Approximate values from a learned model for known or invented materials (not first-principles results)

YAlZnAsPt [I4/mmm], (101) surface | ML-DFT-PBEsol | electron work function: 3.79 eV
Hf1 I1 Te1(100) surface [P42/mmc] | ML-r²SCAN+rVV10 | electron work function: 4.65 eV
Ta5Co [Cmmm], (151) surface | ML-DFT-PBEsol | electron work function: 4.51 eV
ScIr2Si [Cmcm], (111) surface | ML-DFT-r2SCAN | electron work function: 4.39 eV
Ge2 Lu1 Pt2(01-11) surface [P-3m1] | ML-DFT-r2SCAN | electron work function: 4.17 eV
Ag2 Bi1 Mo3 Pt2 Zr1(012) surface [Pmmn] | ML-DFT-r2SCAN | electron work function: 4.32 eV
Fe4 Mn5 Ni6 Zn3 Zr3(100) surface [P1] | ML-DFT-r2SCAN | electron work function: 4.10 eV
Hf3ZrMn2N3 [Fmm2], (110) surface | ML-DFT-r2SCAN | electron work function: 3.47 eV